Task: estimate the ML-GGA-PBEsol result for the (31-1) surface of Ni4GaSi7 (Cm).
Answer: work function Φ 4.78 eV